Approximate values from a learned model for possibly hypothetical materials (not calculations).

We ran ML-r2SCAN+rVV10 on BaLaBi (space group I4/mmm) and found that its plasma energy is 2.38 eV.

When Ta4Os5Al (space group P4/mmm) is calculated with ML-r2SCAN, from the Fermi surface, the ⟨ħω_p⟩ is 4.71 eV.

When ZnGaSi4Ni16 (space group Pm) is calculated with ML-r2SCAN, the plasma energy is 2.60 eV.

We ran ML-r2SCAN on Cu6RuSn (space group P-62m) and found that its plasma energy is 4.24 eV.

When IrIn3 (space group I-4) is calculated with ML-r2SCAN, the plasma energy is 2.44 eV.

We ran ML-r2SCAN on Y6MgIr2 (space group P-3m1) and found that its plasma energy is 2.34 eV.

When Ta2Rh3Al (space group P63/mmc) is calculated with ML-r2SCAN, the plasma energy is 3.85 eV.

We ran ML-r2SCAN on Zr2SiAl2 (space group R-3c) and found that its plasma energy is 2.38 eV.